- orthorhombic YFeO₃(001)/cubic CuCl(110) junction: ML-r²SCAN+rVV10 (remark: this method failed a lab check) work of interfacial separation 1.11 J/m2
- AlNaSe₄Si (I4̄), point defect V(Al), in the growth that favours it most: ML-r²SCAN+rVV10 with HSE06 band edges (remark: further charges may be stable) defect formation enthalpy with the Fermi energy at midgap 1.49 eV
- InSn₄Te₂ (R3m): ML-r²SCAN formation energy -0.14 eV/atom
- MgNi4P2 (P42/mnm): ML-GGA-PBEsol ρ(300 K) 29.4 μΩ·cm
- Ag₃CuNi₂Sc₂ (Pm): ML-r²SCAN formation energy -0.22 eV/atom
- Cr₂MnO₁₂TiY₄ (P3): ML-r²SCAN+rVV10 hole effective mass mh* 9.8 m₀
- amorphous Si–As–Sb–Se (15 at.% Si, 11 at.% As, 7 at.% Sb and 67 at.% Se): ML-r²SCAN+D3 (remark: a learned potential made the glass) per-atom formation energy -0.22 eV/atom
- Ba3Cr2HfO9 (C2/c): ML-r²SCAN+U and HSE06 static dielectric constant κ 36.6